These calculated values have been blurred a little, so none is exact

ZrO2 in P21/c, +2 state of the Ni interstitial, monoclinic by approximate HSE06 (remark: At the highest saddle the closed shell isn't the lowest electronic state; If the spin changes on the way, to 2 unpaired electrons, the barrier in r2SCAN could be as low as 3.06 eV; If the spin changes on the way, to 2 unpaired electrons, the barrier in HSE06 could be as low as 2.79 eV) => energy barrier for diffusion (excluding formation) (within the (1 0 0) plane) 3.37 eV
zinc-blende CdTe in F-43m, In on Cd's site next to a vacancy of Cd by approximate HSE06 => pair binding energy (In_Cd(+1) + v_Cd(0) → In_Cd–v_Cd(+1)) 0.29 eV